Surrogate-model predictions

We ran ML-estimated r2SCAN+rVV10 on the Cmcm ZrSi(111)/Pnma Ni₃B(001) interface and found that its work of separation is 3.7 J/m².
When P63/mmc RhTe(10-10) on Pm-3m KMgF3(100) is calculated with ML-estimated r2SCAN+rVV10 (remark: this method failed a lab check: work of separation), the work of separation is 0.2 J/m².
When the Pm3̄m Fe₄N(110)/F4̄3m GaP(110) interface is calculated with ML-estimated r2SCAN+rVV10 (remark: this method failed a lab check: work of separation), the work of separation is 2.6 J/m².
We ran ML-estimated r2SCAN+rVV10 on the interface between TiAl(101) and VSi₂(112̄1) (C40 structure) (remark: this method has passed no lab check, and failed one on pairs that react) and found that its work of separation is 3.5 J/m².